- K₂PdSe₂ (potassium palladium selenide) in Immm, temperature: 300: ML-r²SCAN κ_L (avg., isotopically pure, 300 K, r2SCAN-BTE) 2.65 W m-1 K-1
- Sr₃TiSn₂N₆ (strontium titanium tin nitride) in P1̄, at T = 300 K: ML-r²SCAN isotope-pure lattice thermal conductivity (LTC) 2.37 W m-1 K-1
- Mg₆Tl₆CuO₁₆ (magnesium thallium copper oxide) in Pmmm, at T = 300 K: ML-r²SCAN isotope-pure lattice thermal conductivity (LTC) 4.2 W m-1 K-1
- Ag₃Mg₂TaO₆ (silver magnesium tantalum oxide) in P4₂/mcm, at T = 300 K: ML-r2SCAN+U isotope-pure lattice thermal conductivity (LTC) 8.3 W m-1 K-1
- As₂O₁₃Pb₄SbTa in C2, temperature: 300: ML-r²SCAN κ_L (avg., isotopically pure, 300 K, r2SCAN-BTE) 0.74 W m-1 K-1
- barium zirconium borate (BaZr(BO₃)₂) in R3̄c, at T = 300 K: ML-r²SCAN isotope-pure lattice thermal conductivity (LTC) 1.92 W m-1 K-1
- zinc aluminum selenide (ZnAl₂Se₄) in Pm, at T = 300 K: ML-r2SCAN+rVV10 isotope-pure lattice thermal conductivity (LTC) 8.1 W m-1 K-1
- Mo₃O₁₂Te in Pnma, temperature: 300: ML-r2SCAN+rVV10 κ_L (avg., isotopically pure, 300 K, r2SCAN-BTE) 8.0 W m-1 K-1